## TaNb7V2Fe14 [P4/mmm]
ML-r2SCAN meta-GGA results
highest magnetic moment on any atom: 2.57 Bohr magnetons

## MnPd5 [P6/m]
ML-OFR2 results
highest magnetic moment on any atom: 4.2 Bohr magnetons

## InV2O4 [I41/amd]
ML-r2SCAN meta-GGA results
highest magnetic moment on any atom: 1.68 Bohr magnetons

## AcCuO4 [P21/c]
ML-r2SCAN+U results
highest magnetic moment on any atom: 0.72 Bohr magnetons

## Mn23B6 [Fm-3m]
ML-r2SCAN meta-GGA results
highest magnetic moment on any atom: 3.54 Bohr magnetons

## Al3CuTe2 [P4/mmm]
ML-r2SCAN+rVV10 results
highest magnetic moment on any atom: 0.229 Bohr magnetons

## Cu7TaW8O32 [P1]
ML-r2SCAN meta-GGA results
highest magnetic moment on any atom: 0.60 Bohr magnetons

## TlNiInBr6 [P312]
ML-r2SCAN+U results
highest magnetic moment on any atom: 1.68 Bohr magnetons

## PoMn2P2 [P-3m1]
ML-r2SCAN meta-GGA results
highest magnetic moment on any atom: 3.82 Bohr magnetons

## PuI3F [C2/m]
ML-r2SCAN+D4 results
highest magnetic moment on any atom: 4.1 Bohr magnetons

## Cu2MgO3 [C2/m]
ML-r2SCAN+U results
highest magnetic moment on any atom: 0.67 Bohr magnetons

## Tl2CaMnO6 [P21/c]
ML-r2SCAN+U results
highest magnetic moment on any atom: 2.62 Bohr magnetons

## SrNi3Se4 [Imm2]
ML-r2SCAN meta-GGA results
highest magnetic moment on any atom: 1.07 Bohr magnetons

## Ti8Fe2NiSb4 [R-3]
ML-r2SCAN meta-GGA results
highest magnetic moment on any atom: 2.20 Bohr magnetons

## CuIn31O48 [R3]
ML-r2SCAN meta-GGA results
highest magnetic moment on any atom: 1.06 Bohr magnetons

## Pb2NiMnO6 [R3]
ML-r2SCAN+U results
highest magnetic moment on any atom: 2.66 Bohr magnetons